At the ML model of the study of adsorption in HSE06+D4 (starting from r2SCAN's structures) level, the (021) surface of LaPtInH2 (P63/mmc) shows an adsorption energy of H by HSE06+D4 of -0.41 eV.
According to ML-DFT-r2SCAN, CuNbAs(103) (P4/nmm) has an adsorption energy of H by r2SCAN of -0.81 eV.
According to ML-RPBE, RuInO4(11-1) (P2/c) has an adsorption energy of H by RPBE of -1.07 eV.
At the ML-RPBE level, VScO4(100) (I41/amd) shows an adsorption energy of C by RPBE of 4.68 eV.
According to ML-DFT-r2SCAN, the (001) surface of Ta3SnSb3F2 (I4/mmm) has an adsorption energy of F by r2SCAN of -0.26 eV.
At the ML model of the study of adsorption in HSE06+D4 (starting from r2SCAN's structures) level, Al8TaSc3(11-26) (R3m) shows an adsorption energy of H by HSE06+D4 of -0.97 eV.
According to ML-DFT-r2SCAN, InSc6Ta6Mg4GeC9(31-2) (Cm) has an adsorption energy of H by r2SCAN of -1.08 eV.
According to ML-RPBE, Zr3O(010) (Cmc21) has an adsorption energy of O by RPBE of -3.17 eV.
At the ML-RPBE level, Ba4Sb2PdRh(10-13) (P63/mmc) shows an adsorption energy of N by RPBE of 0.04 eV.
According to ML-DFT-r2SCAN, NbZrTh2Sb2(114) (P-4m2) has an adsorption energy of F by r2SCAN of -2.92 eV.
At the ML model of the study of adsorption in HSE06+D4 (starting from r2SCAN's structures) level, Ga2ZrPd3(11-21) (P6/mmm) shows an adsorption energy of S by HSE06+D4 of -2.41 eV.
At the ML-DFT-r2SCAN level, Pb4PdRh(201) (I422) shows an adsorption energy of CO by r2SCAN of -1.55 eV.